Output of a DFT surrogate for known or invented materials (not first-principles results):

ML-r2SCAN run on Rh2PtGe4 [Cmce, orthorhombic] finished: states at Fermi level with spin-orbit coupling = 0.335 per eV per atom
ML-r2SCAN+rVV10 shifted to the HSE06 gap run on Cd2Cu2B4Se4S5 [P2_13, cubic] finished: estimated onset above band gap = 0.119 eV
ML-r2SCAN+rVV10 run on In(101) deposited on Ca-terminated CaSnO3(010) finished: spacing = 2.68 Å
ML-r2SCAN run on Sc5RuBa2 [Pbam, orthorhombic] finished: highest plasma frequency = 1.88 eV
ML-r2SCAN run on PdPt2Ag [R-3m] finished: states at Fermi level = 1.00 per eV per atom
ML-r2SCAN+rVV10 run on Bi(0001) deposited on La2SiO5(−101) (remark: this method failed a lab check) finished: contact angle = 82 degrees
ML-r2SCAN+rVV10 run on La2GeBr2 [P-3m1, trigonal] finished: hole density of states mass = 5.4 m_e
ML-r2SCAN run on Sr2EuRuO6 [P2_1/c, monoclinic] finished: hydrostatic bulk modulus = 140 GPa